## tetragonal GdNiSb2(1 0 2) slab (space group P4/nmm)
ML-r2SCAN results
electron work function: 4.19 eV

## monoclinic tantalum diantimonide(1 3 1) slab (space group C2/m)
ML-r2SCAN+rVV10 results
electron work function: 4.79 eV

## monoclinic KTaW2Ra3(0 0 1) slab (space group P21/m)
ML-r2SCAN+rVV10 results
electron work function: 2.45 eV

## tetragonal Y5NiRh4(1 1 1) slab (space group P4/mmm)
ML-r2SCAN results
electron work function: 3.28 eV